# Learned estimates of DFT results for known or invented materials (not simulated directly)

Calculations on Ca and Ge on each other's sites in MgCaGe2S6 in C2/c (charge: 0) with ML-r²SCAN yield an E_f (close antisite pair) of 2.60 eV.

Calculations on Ga and Si on each other's sites in GaSi2 in Fm-3m (charge: 0) with ML-r²SCAN yield an E_f (close antisite pair) of 0.01 eV.

With ML-r²SCAN, we obtain for Mn and Fe on each other's sites in Fe2AlMn in P-62m (charge: 0) an E_f (close antisite pair) of -0.01 eV.

With ML-r²SCAN, we obtain for Mo and Si on each other's sites in Mo2SiO8 in P6422 (charge: 0) an E_f (close antisite pair) of 2.23 eV.

Calculations on Mn and Nb on each other's sites in Mn2NbB4 in Immm (charge: 0) with ML-r²SCAN yield an E_f (close antisite pair) of 1.73 eV.

With ML-r²SCAN, we obtain for In and La on each other's sites in LaInSe3 in P63cm (charge: 0) an E_f (close antisite pair) of 1.37 eV.

Calculations on Ge and Th on each other's sites in ThGe2 in Cmcm (charge: 0) with ML-r²SCAN yield an E_f (close antisite pair) of 3.16 eV.

With ML-r²SCAN, we obtain for Sc and B on each other's sites in ScB12 in P42/mnm (charge: 0) an E_f (close antisite pair) of 6.58 eV.

With ML-r²SCAN, we obtain for Tl and Te on each other's sites in Tl2Sc2Mg2SiTe9 in P21/c (charge: 0) an E_f (close antisite pair) of 1.82 eV.

Calculations on V and Ru on each other's sites in Ru6VTi5 in Immm (charge: 0) with ML-r²SCAN yield an E_f (close antisite pair) of 0.43 eV.

Calculations on Bi and Ga on each other's sites in Bi7GaO12 in R-3 (charge: 0) with ML-r²SCAN yield an E_f (close antisite pair) of 1.05 eV.

With ML-r²SCAN, we obtain for Sn and Si on each other's sites in ordered Sn0.5Si0.5 in F-43m (charge: 0) an E_f (close antisite pair) of 0.00 eV.